Predictions of a model fitted to DFT for materials that may not exist (not first-principles results):

Si (110) covered by Ti$_{5}$Ge$_{3}$, with Sr segregated at the interface by ML-r²SCAN → interface energy 0.44 J/m²
Y$_{3}$Nb/a-HfO$_{2}$ interface by ML-r²SCAN (remark: a learned potential made the glass) → unrelaxed work of separation 3.77 J/m²
glassy germanium-antimony-sulfur (11 at.% Ge, 23 at.% Sb and 66 at.% S) by ML-r2SCAN+D3 (remark: a learned potential made the glass) → formation energy -0.21 eV/atom
rhombohedral Zn$_{7}$Cs$_{3}$ [#167] by ML-r²SCAN → shear modulus 8.1 GPa
tetragonal Nb$_{6}$C [#123] by ML-r²SCAN → predicted band gap 0.00 eV
monoclinic Lu$_{6}$Nb$_{2}$Ge$_{6}$Bi$_{6}$O$_{35}$ [#12], germanium–lutetium anti-site defect pair, charge: 0 by ML-r²SCAN → energy to exchange two nearby atoms 2.38 eV
Li2CdGeTe3S [Cm], Sb on Ge's site by ML-r2SCAN+rVV10 with HSE06 band edges (remark: further charges may be stable) → transition level above valence band (+1/0) 0.90 eV
monoclinic Mo$_{2}$VTaC$_{3}$ [#12], (201) surface plane by ML-r²SCAN → work function 3.95 eV
W(110) on ScN(001) (rock salt structure) by ML-r2SCAN+rVV10 (remark: this method failed a lab check) → work of separation 2.25 J/m²
rhombohedral Ir$_{3}$Y$_{2}$H [#166] by ML-r2SCAN, quasi-harmonic to first order → mean linear thermal expansion at 300 K by r2SCAN 8.8 10⁻⁶/K
LaF3 [R-3c] by ML-r2SCAN, quasi-harmonic to first order → mean linear thermal expansion at 300 K by r2SCAN 13.4 10⁻⁶/K
Co15Pd2Sn [P4/nmm] by ML-r²SCAN → formation energy 0.02 eV per atom
glassy Sn$_{22.7}$Si$_{10.7}$O$_{66.7}$ by ML-r2SCAN+rVV10 (remark: a learned potential made the glass) → Young's modulus 94 GPa
monoclinic NiKO$_{2}$ [#12] by ML-r2SCAN+U and HSE06 → static dielectric constant 6.6
Bi3Ag on amorphous ZrO2 by ML-r²SCAN (remark: a learned potential made the glass) → unrelaxed work of separation 0.20 J/m²
SiS2 [I-42d], F on S's site, in the growth that favours it most by ML-r2SCAN with HSE06 band edges (remark: further charges may be stable) → formation energy with Fermi level in mid gap 1.57 eV